Estimated by a model fitted to DFT

{"formula": "Cu3Au(111) on ZrN(110) (rock salt structure)", "xc": "surrogate r2SCAN+rVV10", "remark": "this method has passed no lab check, and failed one on pairs that react", "work of separation W_sep [J m⁻²]": 2.76}
{"formula": "orthorhombic LaGaO3 (100)/orthorhombic LaRhO3 (001)", "xc": "surrogate r2SCAN+rVV10", "work of separation W_sep [J m⁻²]": 3.12}
{"formula": "tetragonal LaOF (100)/monoclinic Ga2O3 (100)", "xc": "surrogate r2SCAN+rVV10", "work of separation W_sep [J m⁻²]": 1.08}
{"formula": "cubic NdB6 (111)/rhombohedral PdCoO2 (0001)", "xc": "surrogate r2SCAN+rVV10", "work of separation W_sep [J m⁻²]": 4.43}
{"formula": "cubic Ni3Ge (111)/cubic CaF2 (111)", "xc": "surrogate r2SCAN+rVV10", "remark": "this method failed a lab check: work of separation", "work of separation W_sep [J m⁻²]": 0.43}
{"formula": "Be (0001)/Bi2O3 (010) (bismite structure)", "xc": "surrogate r2SCAN+rVV10", "remark": "this method failed a lab check: a work of adhesion's change between two substrates", "work of separation W_sep [J m⁻²]": 1.19}
{"formula": "orthorhombic Nb2C (100)/rhombohedral RbLuS2 (10-11)", "xc": "surrogate r2SCAN+rVV10", "remark": "this method failed a lab check: work of separation", "work of separation W_sep [J m⁻²]": 1.34}
{"formula": "cubic ScPtSb (100)/rhombohedral CuInO2 (01-12)", "xc": "surrogate r2SCAN+rVV10", "work of separation W_sep [J m⁻²]": 1.47}
{"formula": "hexagonal Mg (0001)/trigonal Ta2C (0001)", "xc": "surrogate r2SCAN+rVV10", "work of separation W_sep [J m⁻²]": 3.37}
{"formula": "orthorhombic Sc2Se3 (001)/cubic K3OI (110)", "xc": "surrogate r2SCAN+rVV10", "work of separation W_sep [J m⁻²]": 0.93}
{"formula": "SiC (110) [F-43m]/orthorhombic K2Se3 (100)", "xc": "surrogate r2SCAN+rVV10", "work of separation W_sep [J m⁻²]": 1.03}
{"formula": "I4/mmm Y2BiO2(103) on C2/c MgGeO3(110)", "xc": "surrogate r2SCAN+rVV10", "remark": "this method failed a lab check: work of separation", "work of separation W_sep [J m⁻²]": 1.32}